Properties predicted by machine learning for known or invented materials

With ML-r2SCAN+U, we obtain for tetragonal Ni3O2F4 (P4_2/mnm, no. 136) a phonon contribution to the Helmholtz free energy (T = 50 K) of 61.0 meV per atom.
Calculations on orthorhombic AlErZn2Te5 (Cmc2_1, no. 36) with ML-r2SCAN+rVV10 yield a phonon contribution to the Helmholtz free energy (T = 50 K) of 22.6 meV per atom.